Estimates for ideal, clean interfaces

At the surrogate r²SCAN+rVV10 level, magnesium silicon arsenide (101) (I-42d) with a gold(100) (Fm-3m) overlayer (remark: this method failed a lab check: work of separation) shows a work of separation of 1.67 J/m². According to surrogate r²SCAN+rVV10, lanthanum(0001) (P6₃/mmc) with an yttrium monosilicide (010) (Cmcm) overlayer has a work of separation of 1.78 J/m². At the surrogate r²SCAN+rVV10 level, Mo₅Ge₃(100) (I4/mcm) with a molybdenum(100) (Im-3m) overlayer shows a work of separation of 3.72 J/m². At the surrogate r²SCAN+rVV10 level, SrNbO₃(101) (Pnma) with a manganese aluminum (001) (P4/mmm) overlayer shows a work of separation of 3.06 J/m². At the surrogate r²SCAN+rVV10 level, niobium-tin(111) (Pm-3n) with a VTc(111) (Pm-3m) overlayer shows a work of separation of 5.59 J/m². According to surrogate r²SCAN+rVV10, Pt₂B(10-10) (P6₃/mmc) with a praseodymium hexaboride (111) (Pm-3m) overlayer has a work of separation of 2.53 J/m². At the surrogate r²SCAN+rVV10 level, P4/mmm CuAu(001) on P6/mmm AlB2(10-11) shows a work of separation of 3.17 J/m². According to surrogate r²SCAN+rVV10, calcium molybdate (101) (I4₁/a) with a magnesium antimonate (001) (P4₂/mnm) overlayer has a work of separation of 1.43 J/m². At the surrogate r²SCAN+rVV10 level, Pnnm OsAs2(010) on I41/amd Mg2NF(101) shows a work of separation of 0.96 J/m². According to surrogate r²SCAN+rVV10, MnPd(001) (P4/mmm) with a PdCu₃(110) (Pm-3m) overlayer has a work of separation of 3.29 J/m². At the surrogate r²SCAN+rVV10 level, lanthanum oxyfluoride (001) (P4/nmm) with an aluminum(100) (Fm-3m) overlayer (remark: this method failed a lab check: work of separation) shows a work of separation of 0.94 J/m². At the surrogate r²SCAN+rVV10 level, SrPd₅(0001) (P6/mmm) with a pentamolybdenum trisilicide (110) (I4/mcm) overlayer shows a work of separation of 4.16 J/m². According to surrogate r²SCAN+rVV10, P-6m2 InSe(0001) on I-42d CuBS2(110) has a work of separation of 0.25 J/m². According to surrogate r²SCAN+rVV10, hafnium disulfide (0001) (P-3m1) with a PtSn(10-10) (P6₃/mmc) overlayer (remark: this method failed a lab check: work of separation) has a work of separation of 0.44 J/m². According to surrogate r²SCAN+rVV10, Imm2 Cu2SnTe3(010) on I4/mcm W5Si3(110) has a work of separation of 2.26 J/m². According to surrogate r²SCAN+rVV10, the N-terminated Ti₃AlN(111)/silver(001) interface (remark: this method has passed no lab check, and failed one on pairs that react) has a work of separation of 1.91 J/m². According to surrogate r²SCAN+rVV10, calcium pyrotantalate (110) (Fd-3m) with a titanium dioxide (101) (I4₁/amd) overlayer has a work of separation of 1.14 J/m². At the surrogate r²SCAN+rVV10 level, Sr₂ZnN₂(001) (I4/mmm) with an YbIn(111) (Pm-3m) overlayer (remark: this method failed a lab check: work of separation) shows a work of separation of 0.98 J/m². According to surrogate r²SCAN+rVV10, bismuth telluride (0001) (R-3m) with a GST(0001) (P-3m1) overlayer has a work of separation of 0.31 J/m². According to surrogate r²SCAN+rVV10, Ibam SiSe2(010) on Fm-3m SrO(100) has a work of separation of 0.25 J/m². At the surrogate r²SCAN+rVV10 level, V₃S(110) (I-42m) with a PdCu₃(111) (Pm-3m) overlayer shows a work of separation of 3.1 J/m². According to surrogate r²SCAN+rVV10, cobalt aluminide (110) (Pm-3m) with a lanthanum tristannide (100) (Pm-3m) overlayer has a work of separation of 2.39 J/m². At the surrogate r²SCAN+rVV10 level, Sr₂Nb₅O₉(001) (P4/mmm) with a tantalum monoboride (001) (Cmcm) overlayer shows a work of separation of 2.65 J/m². According to surrogate r²SCAN+rVV10, I4/mcm Ir3Si(001) on Cmc21 MoP2(010) has a work of separation of 3.34 J/m².